Surrogate-model predictions

estimated HSE06 gives the Ag_Si-Na_i pair in diamond cubic Si a fixed-charge binding energy (q = 0) of 0.79 eV. ML-HSE06 predicts that a nearest-neighbor pair of Sr in place of one Hf atom and a N_O substitution in hafnon, HfSiO4 has an energy lowering upon pairing, N_O(+4) + Sr_Hf(-1) → N_O–Sr_Hf(+3) of 3.68 eV. estimated HSE06 gives calcium in place of one zinc atom next to an extra, interstitial hydrogen atom in zinc-blende ZnS an energy released by the reaction Ca_Zn(0) + H_i(+1) → Ca_Zn–H_i(+1) of 0.36 eV. estimated HSE06 predicts that Ga on B's site next to W on B's site in BN in F-43m has an energy lowering upon pairing, Ga_B(0) + W_B(+3) → Ga_B–W_B(+3) of 0.03 eV. ML-predicted HSE06 predicts that the Cd_Al substitutional defect immediately neighbouring the V_O defect in theta-Al2O3 has a binding energy with the Fermi level at mid-gap of 1.89 eV. surrogate HSE06 predicts that a vacant Be site next to an interstitial Na atom in wurtzite BeO has a binding energy (positive if they attract) (Fermi level at the conduction band's bottom) of 0.81 eV. ML-predicted HSE06 gives Mo on In's site next to interstitial H in bixbyite In2O3 in Ia-3 a neutral-state association energy of -0.28 eV. estimated HSE06 gives the nearest-neighbour pair of Zn at a site normally held by Ge and Te at a site normally held by O in rutile GeO2 in P42/mnm a binding energy (positive if they attract) (Te_O(+2) + Zn_Ge(0) → Te_O–Zn_Ge(+2)) of 3.6 eV. surrogate HSE06 gives substitutional Hf on the Ga site adjacent to a single Si atom replacing As in zinc-blende GaAs a complex binding energy, Hf_Ga(+1) + Si_As(-1) → Hf_Ga–Si_As(0) of 0.41 eV. ML-HSE06 gives substitutional W on the Hf site directly beside the C-on-O substitution in monoclinic HfO2 an energy lowering upon pairing, C_O(-2) + W_Hf(+1) → C_O–W_Hf(-1) of 2 eV. ML-estimated HSE06 predicts that In on Hf's site next to Y on Hf's site in HfZrO4 in Pc (an ordered alloy) has a fixed-charge binding energy (q = -2) of -0.15 eV. ML-estimated HSE06 gives Sc on Zn's site next to interstitial Cr in wurtzite ZnO a binding energy evaluated at mid-gap of -0.64 eV.